None of the values below was calculated or measured; each is a machine-learned estimate of what the named method would yield. Some random noise has been added.

ML-r2SCAN puts the best-site segregation energy for Mn at an interstitial site at the interface of Ge(001) with an overlayer of amorphous Zr0.8Sc0.2O1.9 (remark: an idealized interface; a learned potential made the glass) at about -1.6 eV.
We consider the Pt_i defect at the interface between Yb3Ge5 and Si(111) (remark: an idealized interface), for which the ML-r2SCAN segregation energy (minimum dopant energy over interface sites minus its energy within the semiconductor) is -1.9 eV.
The entry for PtGe (MnP type) on Si(001) with an extra Ni atom between lattice sites at the interface (remark: an idealized interface) records the ML-r2SCAN segregation energy (energy change on moving the dopant from inside the semiconductor to its most stable interface site) as -1.2 eV.
In the ML-r2SCAN description of the PtGe2/Si(001) interface with the Ti_i defect (remark: an idealized interface), the segregation energy (best interface site versus semiconductor bulk, negative values favour pile-up) is -1.43 eV.
With the ML-r2SCAN functional, the segregation energy (energy change on moving the dopant from inside the semiconductor to its most stable interface site) for the Zn-on-Si substitution located at the Si(110)/HfGe2 boundary (remark: an idealized interface) works out to -1.77 eV.
The short answer is that the ML-r2SCAN best-site segregation energy for the Sb_Si substitutional defect at the interface of amorphous Ti0.8B0.2O1.63N0.18 on SiGe(001) (remark: an idealized interface; a learned potential made the glass) is -0.7 eV.
For the interface segregation energy (lowest-energy interface site minus semiconductor bulk site) of an extra Cu atom between lattice sites where Ti3Rh5 meets Si(111) (remark: an idealized interface), ML-r2SCAN yields -1.2 eV.
The energy of segregation (dopant at the optimal interface site minus dopant in the semiconductor) obtained with ML-r2SCAN for interstitial Ni at the plane of contact between Hf (hcp) and Si(001) (remark: an idealized interface) is -2.1 eV.
This section concerns a single Cu interstitial at the interface between Y5Ge3 and Si(001) (remark: an idealized interface), whose segregation energy (energy change on moving the dopant from inside the semiconductor to its most stable interface site) in ML-r2SCAN is -1.0 eV.
What does ML-r2SCAN give for the segregation energy (negative when the best interface site is more stable than a site inside the semiconductor) of an extra Cr atom between lattice sites at the Si(110) face beneath a layer of La2Ni3 (remark: an idealized interface)? -1.19 eV.
Result for one C atom in an interstitial position in the interfacial region of Li (bcc)/Ge(110) (remark: an idealized interface), ML-r2SCAN level, bulk-to-interface segregation energy: -3.0 eV.
In this work, the segregation energy per atom (most stable interface position minus a position inside the semiconductor) for a single Pd interstitial sitting between the Ni2In3 film and the Si(001) surface (remark: an idealized interface) at the ML-r2SCAN level is about -1.46 eV.
Density functional theory with ML-r2SCAN puts the dopant segregation energy for Li on Ge(111) with an extra W atom between lattice sites at the interface (remark: an idealized interface) at -2.33 eV.
ML-r2SCAN puts the bulk-to-interface transfer energy (dopant energy at the best interface site minus that in the semiconductor) for substitutional Ge sitting between the LaB6 film and the Si(001) surface (remark: an idealized interface) at -0.1 eV.
ML-r2SCAN interface segregation energy (lowest-energy interface site minus semiconductor bulk site) for an extra N atom between lattice sites at the buried interface of Hf2Si-covered SiGe(001) (remark: an idealized interface): -3.1 eV.
The ML-r2SCAN functional places the dopant segregation energy (best interface site relative to the semiconductor interior, negative if the interface is preferred) for an interstitial Pd atom at the junction of amorphous SiO2 and Si(001) (remark: an idealized interface; a learned potential made the glass) at 0.4 eV.
Modelling interstitial Cr located at the Ge(001)/amorphous SiO2 boundary (remark: an idealized interface; a learned potential made the glass) with ML-r2SCAN, one finds that the segregation energy per dopant atom is -1.3 eV.
Based on ML-r2SCAN, the dopant segregation energy (positive if the dopant prefers the semiconductor interior to every interface site) for a single B atom replacing Ge placed at the Sc-on-Ge(111) interface (remark: an idealized interface) is estimated at -0.4 eV.
